ML estimates for possibly hypothetical materials:

ML-r2SCAN gives NaO (sodium peroxide) (No. 14) (at T = 300 K) a κ_lat without phonon-isotope scattering of 3.9 W/(m K).
ML-r2SCAN gives AuLa3O6 (No. 2) a Tr(κL)/3 of the isotopically pure material at 300 K (BTE, r2SCAN functional) of 5.1 W/(m K).
ML-r2SCAN gives Sr3Si4P6 (P-1) (at 300 K) a κ_lat without phonon-isotope scattering of 2.20 W/(m K).
ML-r2SCAN+U gives BiNa4O8 (C2/c) (at 300 K) a κ_lat without phonon-isotope scattering of 2.10 W/(m K).
ML-r2SCAN gives BeMoN2 (No. 186) (temperature: 300) a Tr(κL)/3 of the isotopically pure material at 300 K (BTE, r2SCAN functional) of 42 W/(m K).
ML-r2SCAN gives apatite-type Ba5(VO4)3F (at T = 300 K) a κ_lat without phonon-isotope scattering of 1.19 W/(m K).
ML-r2SCAN+rVV10 predicts that KAs (No. 19) has a Tr(κL)/3 of the isotopically pure material at 300 K (BTE, r2SCAN functional) of 0.75 W/(m K).
ML-r2SCAN predicts that TiGeRuO6 (No. 7) (at T = 300 K) has a κ_lat without phonon-isotope scattering of 13.5 W/(m K).
ML-r2SCAN gives Sr4ON2 (P-1) (at 300 K) a κ_lat without phonon-isotope scattering of 2.26 W/(m K).
ML-r2SCAN predicts that Ga2SiI8 (No. 12) (at T = 300 K) has a κ_lat without phonon-isotope scattering of 0.34 W/(m K).
ML-r2SCAN+U gives Mn3B7O13I (manganese iodine boracite) (No. 161) (at T = 300 K) a κ_lat without phonon-isotope scattering of 6.6 W/(m K).
ML-r2SCAN gives NaNd3TaI3O15 (No. 36) (at T = 300 K) a κ_lat without phonon-isotope scattering of 1.56 W/(m K).
ML-r2SCAN predicts that Pr2ZrO5 (No. 62) (at T = 300 K) has a κ_lat without phonon-isotope scattering of 5.2 W/(m K).
ML-r2SCAN+rVV10 predicts that RbAg2PS4 (No. 121) (at T = 300 K) has a κ_lat without phonon-isotope scattering of 0.71 W/(m K).
ML-r2SCAN predicts that Ca2MgPN (P4/mmm) (at 300 K) has a κ_lat without phonon-isotope scattering of 7.2 W/(m K).
ML-r2SCAN predicts that KLuS2 (potassium lutetium sulfide) (No. 15) (at T = 300 K) has a κ_lat without phonon-isotope scattering of 3.8 W/(m K).
ML-r2SCAN+rVV10 predicts that AuBr2 (R32) (at 300 K) has a κ_lat without phonon-isotope scattering of 0.63 W/(m K).
ML-r2SCAN+rVV10 predicts that VF4 (vanadium tetrafluoride) (No. 139) (at T = 300 K) has a κ_lat without phonon-isotope scattering of 4.0 W/(m K).
ML-r2SCAN+rVV10 gives LiCa4AlAs4 (No. 156) (temperature: 300) a Tr(κL)/3 of the isotopically pure material at 300 K (BTE, r2SCAN functional) of 2.82 W/(m K).
ML-r2SCAN gives YPO4 (I41/amd) (at 300 K) a κ_lat without phonon-isotope scattering of 17.6 W/(m K).
ML-r2SCAN predicts that GeSiTeSe3 (No. 1) (temperature: 300) has a Tr(κL)/3 of the isotopically pure material at 300 K (BTE, r2SCAN functional) of 3.3 W/(m K).
ML-r2SCAN+rVV10 predicts that CdZn2S3 (No. 36) has a Tr(κL)/3 of the isotopically pure material at 300 K (BTE, r2SCAN functional) of 11.5 W/(m K).
ML-r2SCAN gives Bi6SO12 (No. 163) (temperature: 300) a Tr(κL)/3 of the isotopically pure material at 300 K (BTE, r2SCAN functional) of 1.18 W/(m K).
ML-r2SCAN+rVV10 predicts that LiTl2TaS4 (No. 5) (temperature: 300) has a Tr(κL)/3 of the isotopically pure material at 300 K (BTE, r2SCAN functional) of 0.40 W/(m K).
ML-r2SCAN+rVV10 gives CdZnSeS (No. 29) a Tr(κL)/3 of the isotopically pure material at 300 K (BTE, r2SCAN functional) of 6.5 W/(m K).
ML-r2SCAN gives Nd4ZrMn4RuO14 (C2/c) a Tr(κL)/3 of the isotopically pure material at 300 K (BTE, r2SCAN functional) of 2.68 W/(m K).
ML-r2SCAN+rVV10 gives Rb3SbO3 (No. 167) (at T = 300 K) a κ_lat without phonon-isotope scattering of 0.98 W/(m K).
ML-r2SCAN+rVV10 gives Cs2La3GeH3S6 (No. 26) a Tr(κL)/3 of the isotopically pure material at 300 K (BTE, r2SCAN functional) of 1.45 W/(m K).
ML-r2SCAN predicts that Ca2Ag2SiO5 (Pbcm) (at 300 K) has a κ_lat without phonon-isotope scattering of 1.92 W/(m K).
ML-r2SCAN predicts that MgZnGe2O6 (No. 15) (at T = 300 K) has a κ_lat without phonon-isotope scattering of 6.2 W/(m K).
ML-r2SCAN gives Y2SiO4S (No. 57) (at T = 300 K) a κ_lat without phonon-isotope scattering of 3.7 W/(m K).
ML-r2SCAN+U predicts that CaMn(SO4)2 (P-3) (at 300 K) has a κ_lat without phonon-isotope scattering of 1.28 W/(m K).